the Ru(0001)/Li2SiO3(100) interface was studied in ML-r²SCAN+rVV10 with HSE06 band edges, where its electron barrier equals 3.3 eV.